Machine-learning estimates, not calculations

We ran ML-r²SCAN+rVV10 on Pnma Sb2S3(100) on P2/c GdTaO4(001) and found that its interfacial work of separation is 0.4 J m-2.
We ran ML-r²SCAN+rVV10 on YSi(010) on a CaPtO3(010) substrate (remark: this method failed a lab check: work of separation) and found that its interfacial work of separation is 4.7 J m-2.
We ran ML-r²SCAN+rVV10 on the interface between In(101) and Ca-terminated CaSnO3(010) (remark: this method failed a lab check: a work of adhesion's change between two substrates) and found that its interfacial work of separation is 0.7 J m-2.
We ran ML-r²SCAN+rVV10 on P-421c Pd4S(100) on C2/m HgCdO2(100) (remark: this method failed a lab check: work of separation) and found that its interfacial work of separation is 1.5 J m-2.
When Ga4GeO8(001) on a PdF4(110) substrate is calculated with ML-r²SCAN+rVV10, the interfacial work of separation is 0.9 J m-2.
We ran ML-r²SCAN+rVV10 on Ti3AlC(110) on a Mg2Sn(110) substrate (remark: this method failed a lab check: work of separation) and found that its interfacial work of separation is 2.3 J m-2.
When ScB12(100) on an AuSn(0001) substrate is calculated with ML-r²SCAN+rVV10, the interfacial work of separation is 2.2 J m-2.
We ran ML-r²SCAN+rVV10 on Pmmn RuB2(110) on F-43m CuCl(100) (remark: this method failed a lab check: work of separation) and found that its interfacial work of separation is 1.3 J m-2.
When LaSn3(111) on a Co2FeAl(111) substrate is calculated with ML-r²SCAN+rVV10, the interfacial work of separation is 2.9 J m-2.
When Co2MnAl(111) on a Ti3O(10-10) substrate is calculated with ML-r²SCAN+rVV10, the interfacial work of separation is 4.3 J m-2.
We ran ML-r²SCAN+rVV10 on TiW(111) [bcc (111)] on a CaMg2Sb2(0001) substrate (remark: this method failed a lab check: work of separation) and found that its interfacial work of separation is 2.6 J m-2.
When Ta4N5(001) on a MgAg(110) substrate is calculated with ML-r²SCAN+rVV10, the interfacial work of separation is 1.7 J m-2.
We ran ML-r²SCAN+rVV10 on BaO(100) on a Li2Te(110) substrate and found that its interfacial work of separation is 0.5 J m-2.
We ran ML-r²SCAN+rVV10 on SrHg(100) on a PtGe(001) substrate and found that its interfacial work of separation is 2.1 J m-2.
We ran ML-r²SCAN+rVV10 on YRh2(100) on a Ni(100) substrate and found that its interfacial work of separation is 3.5 J m-2.
We ran ML-r²SCAN+rVV10 on MnPd(110) on a RbHoS2(0001) substrate (remark: this method failed a lab check: work of separation) and found that its interfacial work of separation is 0.4 J m-2.